Machine-learning estimates, not calculations

Task: estimate the ML-predicted HSE06 result for Mn on the Al site next to O substituting for N in wurtzite AlN.
Answer: binding energy of the neutral pair 4.12 eV

Task: estimate the estimated HSE06 result for the 1NN complex of P occupying one Zn site with Re occupying one Zn site in wurtzite ZnO.
Answer: binding energy for E_F pinned at mid-gap -1.59 eV

Task: estimate the ML-estimated HSE06 result for Ga on the Al sublattice in the first coordination shell of an interstitial Ni atom in theta-Al2O3.
Answer: binding energy with pair and constituents neutral 0.24 eV

Task: estimate the ML-predicted HSE06 result for O at an interstitial site next to substitutional Fe on the Ti site in tetragonal SrTiO3 [I4/mcm].
Answer: association energy for Fe_Ti(-1) + O_i(-2) → Fe_Ti–O_i(-3) 0.08 eV

Task: estimate the ML-HSE06 result for one O atom in place of a host C atom and an extra Li atom between lattice sites side by side in diamond (C).
Answer: binding energy (positive if they attract) (O_C(0) + Li_i(+1) → O_C–Li_i(+1)) 2.09 eV

Q: What does ML-HSE06 give for a vacancy of N next to interstitial K in Si2N2O [Cmc21]?
A: The binding energy for E_F pinned at the valence band's top is -0.93 eV.

Task: estimate the ML-estimated HSE06 result for a nearest-neighbor pair of a Fe_Hf substitution and Be replacing a Si atom in HfSiO4 [I41/amd].
Answer: binding energy with the Fermi level at mid-gap -0.54 eV

Q: What does ML-HSE06 give for Fe on Si's site next to P on O's site in alpha-quartz SiO2 [P3221]?
A: The energy gain upon Fe_Si(+1) + P_O(+1) → Fe_Si–P_O(+2) is 3.23 eV.

Task: estimate the ML-predicted HSE06 result for substitutional F on the N site immediately neighbouring an extra Be atom between lattice sites in wurtzite GaN [P63mc].
Answer: binding energy (attraction positive) for F_N(0) + Be_i(+2) → F_N–Be_i(+2) 0.7 eV

Task: estimate the ML-HSE06 result for the Ag_Hf substitutional defect in the first coordination shell of an empty O lattice site in monoclinic HfO2 [P21/c].
Answer: binding energy (positive if they attract) (Ag_Hf(-3) + v_O(+2) → Ag_Hf–v_O(-1)) 2.68 eV

Task: estimate the ML-HSE06 result for As substituting for P paired with Ca on the Ga site in zinc-blende GaP [F-43m].
Answer: binding energy associated with As_P(0) + Ca_Ga(-1) → As_P–Ca_Ga(-1) -0.09 eV

Q: What does estimated HSE06 give for one Sb atom in place of a host In atom next to the C_In substitutional defect in bixbyite In2O3 [Ia-3]?
A: The charge-conserving binding energy for C_In(+1) + Sb_In(+2) → C_In–Sb_In(+3) is 0.13 eV.

Task: estimate the surrogate HSE06 result for Zn on the Hf sublattice with substitutional Al on the Hf site as its nearest neighbour in Hf0.5Zr0.5O2 in hafnia's polar orthorhombic form, with Hf and Zr in alternate (001) planes.
Answer: complex binding energy, Al_Hf(-1) + Zn_Hf(-4) → Al_Hf–Zn_Hf(-5) 0 eV

Q: What does ML-HSE06 give for Mg occupying one In site next to As on the In sublattice in crystalline InGaZnO4, with Ga and Zn ordered in rows?
A: The neutral binding energy is 2.46 eV.

Task: estimate the ML-predicted HSE06 result for a complex of B on the Mo site and a missing Mo atom in bulk 2H-MoS2.
Answer: complex binding energy with E_F at the valence band's top 1.61 eV

Q: What does ML-predicted HSE06 give for a complex of Ge replacing a La atom and a Nb_La substitution in hexagonal La2O3?
A: The charge-neutral pair binding energy is 1.68 eV.